Estimates from a network trained on simulations for real and hypothetical materials

Calculations on V(S) migration in KErS2 in P63/mmc (ion charge: -2, path: the easiest) with ML-HSE06 on a learned potential's paths yield a migration barrier of 1.42 eV.
Calculations on Ti3AsRh2 in P4/mmm with ML-r²SCAN yield a bulk modulus of 175 GPa.
Calculations on SnCo2O4 in Fd-3m with ML-r²SCAN+U yield an electronic permittivity of 4.89.
With ML-r²SCAN+rVV10, we obtain for Cu2HfS3 in P31c (remark: without LO-TO splitting) a highest zone-center phonon of 385 cm⁻¹.
Calculations on LiBa4MnWTeO12 in P3m1 with ML-r²SCAN+U yield a formation energy of -2.58 eV per atom.
Calculations on amorphous Zr40Pt44W9Cu7 with ML-r²SCAN (remark: a learned potential made the glass) yield a formation energy of -0.69 eV/atom.
With ML-r²SCAN, we obtain for PdGe39N40 in I4/m a bulk modulus of 173 GPa.
Calculations on Cu2In(0001) surface in P63/mmc with ML-r²SCAN yield a work function of 4.29 eV.
Calculations on AcZr4CoSb5 in Pmma with ML-r²SCAN yield a shear modulus of 48.9 GPa.
With ML-r²SCAN, quasi-harmonic to first order, we obtain for LaIr5 in P6/mmm a mean linear thermal expansion at 300 K by r2SCAN of 8.1 10⁻⁶/K.
With ML-r²SCAN+rVV10, we obtain for BaMgO2(100) surface in Fd-3m an ionization energy of 3.49 eV.
Calculations on the InAs0.75P0.25/Al0.0625Ga0.9375Sb interface, coherently strained to (001)-oriented InP with ML-HSE06 with spin–orbit coupling (remark: this method failed a lab check) yield an electron barrier from the first layer into the second of 0.91 eV.